Learned estimates of DFT results for known or invented materials.

crystal; theory; remark; result
melt-quenched amorphous Si0.66Ta0.26Ti0.08O1.065N0.71; ML-DFT-r2SCAN; a learned potential made the glass; predicted gap with tail states 2.1 eV
amorphous Ge31As16Si6Te42Se5; ML-DFT-HSE06; a learned potential made the glass; predicted gap without tail states 1.4 eV
melt-quenched amorphous Al9Ga4Te77S10 (at.%); ML-DFT-HSE06; a learned potential made the glass; predicted gap without tail states 1.3 eV
amorphous Ge7As14Te79; ML-r2SCAN+D3; a learned potential made the glass; predicted gap without tail states 0.9 eV
melt-quenched amorphous Ta0.91Y0.09O2.132N0.185; ML-DFT-r2SCAN; a learned potential made the glass; predicted gap with tail states 3.1 eV
melt-quenched amorphous (SiO2)0.835(Al2O3)0.099(TiO2)0.066; ML-DFT-HSE06; a learned potential made the glass; predicted gap with tail states 4.8 eV
melt-quenched amorphous (SiO2)0.763(Y2O3)0.156(ZnO)0.081; ML-DFT-r2SCAN; a learned potential made the glass; predicted gap with tail states 4.6 eV
melt-quenched amorphous Ge10As18S72 (at.%); ML-r2SCAN+D3; a learned potential made the glass; predicted gap without tail states 2.3 eV
melt-quenched amorphous Si16Te71Se13 (at.%); ML-DFT-HSE06; a learned potential made the glass; predicted gap without tail states 1.5 eV
melt-quenched amorphous Ge27Te16Se57 (at.%); ML-r2SCAN+D3; a learned potential made the glass; predicted gap without tail states 1.5 eV
melt-quenched amorphous (SiO2)0.81(Sc2O3)0.19; ML-DFT-r2SCAN; a learned potential made the glass; predicted gap with tail states 4.3 eV
melt-quenched amorphous Si0.87Ti0.13O1.263N0.491; ML-DFT-HSE06; a learned potential made the glass; predicted gap with tail states 3.2 eV
melt-quenched amorphous Si0.45La0.34Ta0.21O1.685N0.167; ML-DFT-r2SCAN; a learned potential made the glass; predicted gap with tail states 3.6 eV
melt-quenched amorphous Si0.59Ta0.41O1.523N0.455; ML-DFT-r2SCAN; a learned potential made the glass; predicted gap with tail states 2.6 eV
amorphous Ga51Si7Te32S10; ML-DFT-HSE06; a learned potential made the glass; predicted gap without tail states 1.9 eV
amorphous As71Ta29 oxide; ML-DFT-r2SCAN; a learned potential made the glass; predicted gap with tail states 3.4 eV
melt-quenched amorphous Ga4Si13Sb22S61 (at.%); ML-r2SCAN+D3; a learned potential made the glass; predicted gap without tail states 2.1 eV
amorphous Si56Al44 oxynitride with 6% N; ML-DFT-HSE06; a learned potential made the glass; predicted gap with tail states 5.1 eV
amorphous Ta39Al37Si24 oxide; ML-DFT-r2SCAN; a learned potential made the glass; predicted gap with tail states 3.8 eV
melt-quenched amorphous Si0.44Sr0.41Y0.15O1.14N0.25; ML-DFT-HSE06; a learned potential made the glass; predicted gap with tail states 4.1 eV
amorphous Ga23Te77; ML-r2SCAN+D3; a learned potential made the glass; predicted gap without tail states 1.0 eV
melt-quenched amorphous Si18As47Te35 (at.%); ML-r2SCAN+D3; a learned potential made the glass; predicted gap without tail states 1.2 eV
amorphous Ge18As14Si17Se23Te28; ML-DFT-HSE06; a learned potential made the glass; predicted gap without tail states 1.7 eV
melt-quenched amorphous Ge23As14Sb12Te39S12 (at.%); ML-DFT-HSE06; a learned potential made the glass; predicted gap without tail states 1.4 eV
melt-quenched amorphous Se90Si10; ML-r2SCAN+D3; a learned potential made the glass; predicted gap without tail states 1.7 eV
amorphous As31Se10Te59; ML-DFT-HSE06; a learned potential made the glass; predicted gap without tail states 1.4 eV
melt-quenched amorphous (Ga2O3)0.45(Y2O3)0.32(La2O3)0.23; ML-DFT-HSE06; a learned potential made the glass; predicted gap with tail states 4.7 eV
melt-quenched amorphous Si15Sb6Se57S22 (at.%); ML-DFT-HSE06; a learned potential made the glass; predicted gap without tail states 2.4 eV
melt-quenched amorphous Ga24Ge15As12Te39Se10 (at.%); ML-DFT-HSE06; a learned potential made the glass; predicted gap without tail states 1.7 eV
melt-quenched amorphous (MgO)0.639(Al2O3)0.272(Ta2O5)0.088; ML-DFT-HSE06; a learned potential made the glass; predicted gap with tail states 5.0 eV
melt-quenched amorphous Sr0.5Si0.28Mg0.22O0.64N0.427; ML-DFT-r2SCAN; a learned potential made the glass; predicted gap with tail states 2.2 eV
melt-quenched amorphous Si0.82Mg0.18O1.301N0.346; ML-DFT-HSE06; a learned potential made the glass; predicted gap with tail states 4.7 eV